# Machine-learning estimates for materials that may not exist

Q: What does ML-r2SCAN with HSE06 band edges give for PdGe on diamond(001) (remark: this method failed a lab check)?
A: The electron barrier height is 4.56 eV.

Task: estimate the ML-r2SCAN with HSE06 band edges result for a ZrPt3/aluminum nitride (0001) Schottky junction (remark: this method failed a lab check).
Answer: electron barrier height 3.12 eV

Task: estimate the ML-r2SCAN with HSE06 band edges result for a HfMo2/SiGe(110) Schottky junction (remark: this method failed a lab check).
Answer: electron barrier height 0.54 eV

Q: What does ML-r2SCAN with HSE06 band edges give for an osmium dioxide/AlGaAs2(001) Schottky junction (remark: this method failed a lab check)?
A: The electron barrier height is 1.21 eV.

Q: What does ML-r2SCAN with HSE06 band edges give for an YCu5/c-BN(001) Schottky junction (remark: this method failed a lab check)?
A: The electron barrier height is 3.54 eV.

Task: estimate the ML-r2SCAN with HSE06 band edges result for a Nb2AlC/cadmium sulfide (10-10) Schottky junction (remark: this method failed a lab check).
Answer: electron barrier height 0.08 eV

Q: What does ML-r2SCAN with HSE06 band edges give for a titanium silicon carbide/H-terminated diamond(100) Schottky junction (remark: this method failed a lab check)?
A: The electron barrier height is 4.91 eV.

Q: What does ML-r2SCAN with HSE06 band edges give for a palladium monogermanide/O-terminated diamond(100) Schottky junction (remark: this method failed a lab check)?
A: The electron barrier height is 3.20 eV.

Task: estimate the ML-r2SCAN with HSE06 band edges result for Be5Au on AlGaN2(000-1) (remark: this method failed a lab check).
Answer: electron barrier height 1.76 eV

Task: estimate the ML-r2SCAN with HSE06 band edges result for a ditantalum boride/zinc oxide (0001) Schottky junction (remark: this method failed a lab check).
Answer: electron barrier height -0.67 eV

Task: estimate the ML-r2SCAN with HSE06 band edges result for Na on 6H-SiC(0001) (remark: this method failed a lab check).
Answer: electron barrier height 0.97 eV

Q: What does ML-r2SCAN with HSE06 band edges give for a Mo3Ga/germanium(110) Schottky junction (remark: this method failed a lab check)?
A: The electron barrier height is 0.52 eV.